Predictions of a model fitted to DFT for known or invented materials (not simulated directly).

an ML model of a learned potential predicts that amorphous germanium-arsenic-selenium-sulfur (6 at.% Ge, 24 at.% As, 56 at.% Se and 14 at.% S) has a volumetric mass density of 3.88 g/cc.
ML-r2SCAN meta-GGA gives Zn₂₂Mn₂LaBa (I-4) a bulk modulus of 76 GPa.
ML-r2SCAN+rVV10 predicts that a dilute Sn solute in Te (R-3m) has a solution energy relative to the elemental solute of -0.43 eV.
ML-r2SCAN, quasi-harmonic to first order gives Ge₃N₄ (germanium nitride) (P-43m) a r²SCAN orientation-averaged coefficient of linear thermal expansion at room temperature of 2.8 ppm/K.
ML-r2SCAN meta-GGA predicts that a (111) slab of PdNb₃ (P4/mmm) has a surface energy γ of 2.29 J/m^2.
ML-r2SCAN+rVV10 gives Im-3 IrAs3(100) on Fdd2 PdF4(100) (remark: this method failed a lab check) a work of separation per unit area of 2.57 J/m^2.
an ML model of a learned potential gives amorphous silicon-antimony-tellurium-sulfur (5 at.% Si, 19 at.% Sb, 21 at.% Te and 55 at.% S) a volumetric mass density of 3.94 g/cc.
ML-r2SCAN+rVV10 gives a-Ta₃₂.₆Ba₂.₅O₂₆.₆N₃₈.₃ (remark: a learned potential made the glass) a volumetric mass density of 8.79 g/cc.
ML-r2SCAN with HSE06 band edges gives the interface between PdBi₂ and ZnO (000-1) (remark: this method failed a lab check) an Ec − EF at the interface of 0.62 eV.
ML-r2SCAN+rVV10 predicts that Rh₃GeSbAs₂ (Imm2) has a bulk modulus of 158 GPa.
ML-r2SCAN meta-GGA gives CeCoO2 (Cmcm) an E_f of -2.47 eV per atom.
ML-r2SCAN meta-GGA predicts that CsKAs (R-3m) has an E_f of -0.52 eV per atom.
ML-r2SCAN meta-GGA gives Ir₄MgBa₂Sb₃ (P-4m2) a plasma energy ħω_p of 3.13 eV.
ML-r2SCAN+rVV10 predicts that amorphous Sc71Nb21Si8 oxide (remark: a learned potential made the glass) has a modulus of elasticity of 121 GPa.
ML-r2SCAN meta-GGA gives RuAg₃Zr₂ (R-3m) a bulk modulus of 134 GPa.
ML-r2SCAN meta-GGA predicts that GaTi₂Si₃ (Amm2) has an E_f of -0.53 eV per atom.
an ML model of a dielectric-dependent hybrid + spin-orbit coupling predicts that a Sr₀.₅Pb₀.₅Sn₀.₇₅Ti₀.₂₅O₃/BaTiO₃ heterostructure, strained to LaSc₀.₂₅In₀.₇₅O₃ (001) (remark: this method failed a lab check) has a valence band offset ΔEv (positive if lower in BaTiO₃) of 0.19 eV.
ML-r2SCAN meta-GGA predicts that amorphous Al58Hf42 oxynitride with 50% N (remark: a learned potential made the glass) has an ε(0) of 15.7.
ML-r2SCAN meta-GGA predicts that ThGaSi (I41md) has an E_f of -0.70 eV per atom.
an ML model of the study of adsorption in HSE06+D4 (starting from r2SCAN's structures) predicts that a (11-1) slab of Co₂Ca₂Sb (C2/c) has a ΔE_H* (HSE06+D4) of -0.98 eV.
ML-r2SCAN+rVV10 with HSE06 band edges gives Se on As's site in Sr3Si2As4 (C2/c) (in the growth that favours it most) (remark: further charges may be stable) a formation energy (EF = Eg/2) of 0.63 eV.
ML-r2SCAN+rVV10 gives CuAu (101) on top of ZnTiO₃ (0001) (remark: this method failed a lab check) an interface separation energy of 1.03 J/m^2.
ML-HSE06 hybrid DFT predicts that BiAsSe3 (R3m) has an ε_inf of 20.4.
ML-r2SCAN+rVV10 gives monolayer GaTe on a ZrSiSe electrode an unrelaxed separation energy per unit area of 0.28 J/m^2.